| compound | theory | remark | ΔE_form [eV per atom] |
|---|---|---|---|
| melt-quenched amorphous Si-La-Al-O (cation ratio Si:La:Al = 83:11:6) | ML-r2SCAN | a learned potential made the glass | -3.02 |
| melt-quenched amorphous Mg₂₃Si₁₇.₉Y₁.₇O₅₀N₇.₅ | ML-r2SCAN | a learned potential made the glass | -2.70 |
| melt-quenched amorphous Se-Ge (41 at.% Ge, balance Se) | ML-r2SCAN+D3 | a learned potential made the glass | -0.17 |
| melt-quenched amorphous Te-As-Si-Sb-Se (23 at.% As, 20 at.% Si, 13 at.% Sb and 4 at.% Se, balance Te) | ML-r2SCAN+D3 | a learned potential made the glass | 0.04 |
| amorphous Si56Ti28Mg16 oxide | ML-r2SCAN | a learned potential made the glass | -2.96 |
| melt-quenched amorphous Sr-Si-La-O (cation ratio Sr:Si:La = 59:31:10) | ML-r2SCAN | a learned potential made the glass | -3.22 |
| melt-quenched amorphous Si₂₂.₃La₁₀.₄Ta₃.₂O₅₅N₉ | ML-r2SCAN | a learned potential made the glass | -2.88 |
| melt-quenched amorphous Si₁₉.₁La₁₄.₉Sr₄.₂O₅₆.₃N₅.₆ | ML-r2SCAN | a learned potential made the glass | -3.15 |